Surrogate-model predictions

compound	symmetry	system	functional	remark	result
β-trisilicon tetranitride	-	P_Si–Sc_Si center	ML-HSE06	shallow levels aren't counted	trap depth E_c − E_t (−2/−4) 0.31 eV
rutile TiO2	P42/mnm	Ga on Ti's site next to S on O's site	surrogate HSE06	shallow levels aren't counted	trap depth E_c − E_t (+1/−1) 1.78 eV
monoclinic HfO2	P21/c	Ag on Hf's site next to Ta on Hf's site	ML-estimated HSE06	shallow levels aren't counted	trap depth E_c − E_t (0/−1) 4.19 eV
wurtzite gallium mononitride	#186	Cd_Ga–Y_Ga center	estimated HSE06	shallow levels aren't counted	trap depth E_c − E_t (0/−1) 2.7 eV